Surrogate-model predictions

SiC (P63mc), Sn_int in the -2 charge state, 4H | ML-HSE06 | migration barrier 2.1 eV
fluorite CaF2, Hf_Ca-V_Ca pair in charge state 0 | ML-estimated HSE06 | long-range migration barrier 2.84 eV
monoclinic HfO2, Pd(i) carrying total charge +2 | surrogate HSE06 | kinetic barrier to long-range diffusion 3.7 eV
Au, Nb_Au bound to a nearest-neighbour Au vacancy, fcc | ML-estimated r2SCAN | migration barrier 0.88 eV
GeO2, mobile interstitial Fe [0], α-quartz | ML-estimated r2SCAN | rate-limiting migration barrier 0.42 eV
BAs (F-43m), tantalum migration by the interstitial mechanism, zinc-blende, charge +2 | ML-r2SCAN | rate-limiting migration barrier 2.79 eV
rhombohedral YOF, Pt(i) [+2] | ML-predicted HSE06 | diffusion barrier 1.94 eV
garnet Y3Al5O12, mobile interstitial Pd with charge +3 | surrogate r2SCAN | migration energy 1.05 eV
BeO (P63mc), interstitial Pt atom carrying total charge 0, wurtzite | ML-estimated HSE06 | hopping barrier for long-range diffusion 1.14 eV
GaAs, interstitially diffusing Nb in the +2 charge state, zinc-blende | ML-predicted HSE06 | activation energy for migration 1.86 eV
LaAlO3, interstitial Mo atom with charge +4, rhombohedral | ML-estimated r2SCAN | long-range migration barrier 2.82 eV
Sc2O3, Ba_int(+2), bixbyite | ML-HSE06 | diffusion barrier 1.99 eV
Al2O3, interstitial Ru atom in the 0 charge state, corundum | ML-predicted r2SCAN | migration barrier 2.14 eV
CdTe (F-43m), interstitial Pd atom in the +2 charge state, zinc-blende | ML-HSE06 | migration barrier 0.68 eV
silicon, As_Si-V_Si pair in charge state +1 | ML-predicted r2SCAN | diffusion barrier 1.08 eV
AlAs (F-43m), migration of interstitial lanthanum, zinc-blende, charge +3 | ML-estimated r2SCAN | rate-limiting migration barrier 1.5 eV
ZrO2, Sn in interstitial configuration in the +2 charge state, monoclinic | ML-r2SCAN | rate-limiting migration barrier 2.39 eV
SnO, Lu in interstitial configuration with charge +1, tetragonal | estimated HSE06 | rate-limiting migration barrier 1.01 eV
bixbyite Y2O3, N interstitial with charge +3 | ML-estimated r2SCAN | long-range migration barrier 1.02 eV
β-Si3N4, Sb atom at an interstitial site [+1] | estimated r2SCAN | diffusion barrier 0.08 eV
wurtzite ZnO, interstitial C atoms carrying total charge 0 | ML-estimated r2SCAN | diffusion barrier 1.45 eV
GaN (P63mc), Sn_int [0], wurtzite | ML-r2SCAN | energy barrier for diffusion (excluding formation) 1.45 eV
Ge (Fd-3m), H_Ge–V_Ge complex in the +1 charge state, diamond-cubic | estimated r2SCAN | migration barrier 1.19 eV
zinc-blende ZnSe, vacancy-mediated Br_Se (V_Se partner) with charge +1 | ML-estimated r2SCAN | kinetic barrier to long-range diffusion 2.2 eV
zinc-blende ZnTe, W atom at an interstitial site [+1] | ML-predicted r2SCAN | migration enthalpy 1.06 eV
SnO2, interstitial I atoms with charge -1, rutile | ML-estimated HSE06 | rate-limiting migration barrier 0.62 eV
rock-salt ZrN, S_Zr + V_Zr complex | ML-estimated r2SCAN | long-range migration barrier 3.37 eV
In2O3 (Ia-3), As_O bound to a nearest-neighbour O vacancy with charge -1, bixbyite | ML-estimated r2SCAN | rate-limiting migration barrier 2.83 eV
HfSiO$_{4}$ (I4$_{1}$/amd), interstitial vanadium diffusion, zircon-type, 1+ charge state | estimated DFT-r2SCAN | migration barrier 0.89 eV
InGaZnO4 (P2/m), Fe interstitial in charge state +1, ordered crystalline | ML-estimated HSE06 | migration enthalpy 0.39 eV
cubic BN, diffusing K interstitials with charge +1 | ML-estimated r2SCAN | kinetic barrier to long-range diffusion 1.73 eV
lanthanum oxide (P-3m1, no. 164), migration of the vanadium interstitial, hexagonal, singly positive | ML-predicted r²SCAN | migration barrier 1.42 eV